Machine-learning estimates, not calculations

| compound | space group | system | method | binding energy (positive if they attract) (Ga_O(-1) + Nb_Si(0) → Ga_O–Nb_Si(-1)) [eV] |
|---|---|---|---|---|
| alpha-quartz SiO2 | P3221 | Ga on O's site next to Nb on Si's site | estimated HSE06 hybrid DFT | 1.38 |